Surrogate-model predictions.

Calculations on Zr3Ga3Al (Cmcm) with ML-r²SCAN yield a bulk modulus of 121 GPa. Calculations on a (10-10)-oriented Sc2Ti4O9 surface (P-3c1, #165) with ML-r²SCAN yield an ionization energy of 3.11 eV. With ML-r²SCAN, we obtain for a dilute solid solution of yttrium in W (Im-3m, #229) a heat of solution from its element of 2.49 eV. With ML-r²SCAN with hybrid band edges, we obtain for Ba0.6La0.4O1.2 deposited on 4H-SiC (remark: a learned potential made the glass; this method failed a lab check) an electron barrier of -0.39 eV.